Estimated by a model fitted to DFT

Within estimated r²SCAN+rVV10, spinel Co3O4 (100)/perovskite CaSnO3 (100) is found to have a work of separation of 2.08 J/m².